# Predictions of a model fitted to DFT for real and hypothetical materials

When a (101) slab of Ti2OsO6 [P2/m, no. 10] is calculated with ML-r2SCAN, the VBM depth below vacuum is 6.03 eV. We ran ML-r²SCAN+rVV10 on a (001) slab of BaCaS2 [Pnma, no. 62] and found that its VBM depth below vacuum is 5.65 eV. We ran ML-r2SCAN on the Ni–Ga antisite pair in LaNi5Ga [P63/mmc, no. 194] (charge: 0) and found that its site-exchange energy for two neighboring atoms is 0.76 eV. When a-(TiO2)0.93(La2O3)0.07 is calculated with ML-r²SCAN with HSE06's shift (remark: a learned potential made the glass; this method failed a lab check), the predicted Tauc gap energy E_T is 4.09 eV.